Estimated by a model fitted to DFT

- InSe (0001) (P6_3/mmc) with a rhombohedral ScCl3 (0001) overlayer: surrogate r2SCAN+rVV10 work of separation 0.2 J/m²
- cubic CsCl (100) with an orthorhombic SrHfO3 (101) overlayer: surrogate r2SCAN+rVV10 work of separation 0.7 J/m²
- body-centered tetragonal In (110) with a cubic Laves phase YNi2 (100) overlayer: surrogate r2SCAN+rVV10 work of separation 2.5 J/m²
- cubic PbSe (110) with a cubic La2Hf2O7 (110) overlayer: surrogate r2SCAN+rVV10 work of separation 0.5 J/m²
- Sn (100)/V2C (111) (ζ-Fe2N structure) interface: surrogate r2SCAN+rVV10 (remark: this method has passed no lab check, and failed one on pairs that react) work of separation 2.5 J/m²
- α-Ga (100) with a hexagonal Sc5Ge3 (10-10) overlayer: surrogate r2SCAN+rVV10 work of separation 2.4 J/m²
- tetragonal TiH2 (101) with a β-Ta2N (0001) overlayer: surrogate r2SCAN+rVV10 work of separation 4.3 J/m²
- orthorhombic Si2CN4 (100) with a cubic V3Sn (100) overlayer: surrogate r2SCAN+rVV10 (remark: this method failed a lab check: work of separation) work of separation 1.8 J/m²
- CoAl(110) on BaO-ended BaSnO3(001) (cubic perovskite structure): surrogate r2SCAN+rVV10 (remark: this method failed a lab check: a work of adhesion's change between two substrates) work of separation 0.8 J/m²
- F-43m CdS(100) on Fd-3m MgAl2O4(100): surrogate r2SCAN+rVV10 work of separation 2.1 J/m²
- I4/mmm In(001) on P-6m2 WN(10-10): surrogate r2SCAN+rVV10 work of separation 0.9 J/m²
- orthorhombic ScGe (010) with a cubic PtSn2 (110) overlayer: surrogate r2SCAN+rVV10 work of separation 1.6 J/m²
- R-3m KLaO2(10-14) on Pnma BaCl2(001): surrogate r2SCAN+rVV10 work of separation 0.6 J/m²
- NiAl(110) on Ca-ended CaZrO3(010) (orthorhombic perovskite structure): surrogate r2SCAN+rVV10 (remark: this method failed a lab check: a work of adhesion's change between two substrates) work of separation 1.2 J/m²
- trigonal SnSe2 (0001) with an α-BiNbO4 (010) overlayer: surrogate r2SCAN+rVV10 work of separation 0.2 J/m²
- cubic ZrRh3 (100) with an α-Al (111) overlayer: surrogate r2SCAN+rVV10 work of separation 5.3 J/m²
- cubic CoSi2 (110) with a hexagonal Ta5N6 (10-10) overlayer: surrogate r2SCAN+rVV10 work of separation 3.3 J/m²
- trigonal MgI2 (01-11) with an orthorhombic MgGeN2 (100) overlayer: surrogate r2SCAN+rVV10 work of separation 0.7 J/m²
- δ-Ni2Si (001) with a rhombohedral Bi (01-12) overlayer: surrogate r2SCAN+rVV10 work of separation 1.8 J/m²
- bcc Mo (110) with a tetragonal TiGa3 (001) overlayer: surrogate r2SCAN+rVV10 work of separation 4.8 J/m²
- rhombohedral Bi2Te3 (0001) with an orthorhombic Cu2SnTe3 (101) overlayer: surrogate r2SCAN+rVV10 (remark: this method failed a lab check: work of separation) work of separation 0.4 J/m²
- cubic ErSb (100) with a NaCl-type HoAs (100) overlayer: surrogate r2SCAN+rVV10 work of separation 0.9 J/m²
- trigonal SnSe2 (0001) with a cubic HfN (100) overlayer: surrogate r2SCAN+rVV10 (remark: this method failed a lab check: work of separation) work of separation 1.8 J/m²
- Cmcm CsCuO(110) on I4/m CsAgO(101): surrogate r2SCAN+rVV10 work of separation 0.5 J/m²
- orthorhombic RuB2 (100) with a cubic RuAl (110) overlayer: surrogate r2SCAN+rVV10 work of separation 5 J/m²
- perovskite SrBiO3 (011) with a rhombohedral ZrCl2 (0001) overlayer: surrogate r2SCAN+rVV10 work of separation 0.2 J/m²
- Sc (0001)/MgTiO3 (10−14) (ilmenite structure) interface: surrogate r2SCAN+rVV10 (remark: this method failed a lab check: a work of adhesion's change between two substrates) work of separation 2.2 J/m²
- monoclinic NbAs2 (001) with a cubic ScPd3 (111) overlayer: surrogate r2SCAN+rVV10 work of separation 3.1 J/m²
- cubic SrF2 (110) with an AlB2-type ThNi2 (10-10) overlayer: surrogate r2SCAN+rVV10 (remark: this method failed a lab check: work of separation) work of separation 1.1 J/m²
- WC-type MoP (10-11) with a fcc Pb (100) overlayer: surrogate r2SCAN+rVV10 work of separation 2 J/m²
- Ag (001)/CaTiO3 (100) (orthorhombic perovskite structure) interface: surrogate r2SCAN+rVV10 (remark: this method failed a lab check: a work of adhesion's change between two substrates) work of separation 0.7 J/m²
- AlB2-type YSi2 (10-11) with a cubic MgAu (111) overlayer: surrogate r2SCAN+rVV10 work of separation 1.7 J/m²